## monoclinic K₄Rb₂Cd₃Au₁₂S₁₂ (space group #12)
ML-r²SCAN results
static k value: 9.5